Estimates, from a fitted model

Columns: ML-estimated electron affinity [electron volts]; ML-estimated room-temperature thermal conductivity [W/mK]; ML-estimated ΔH_f [eV atom⁻¹]; ML-estimated band-gap energy [electron-volts]
TiPbSeS2 | 4.5 0.86 -1.05 0.61
Ag3WCl9 | 4.6 0.352 -0.84 2.60
I-42d As2InAl | 4.0 8.0 -0.44 1.57
PbSSb | 3.9 0.96 -0.33 0.52
Zn1.72Sn0.28N2 | 3.9 9.3 -0.08 1.61
GeH6CBr3N | 3.3 0.96 -0.43 2.85
Mn2Zn3S5 | 3.3 3.95 -1.01 3.22
Te0.25Se0.75I2 | 4.3 0.54 -0.07 1.38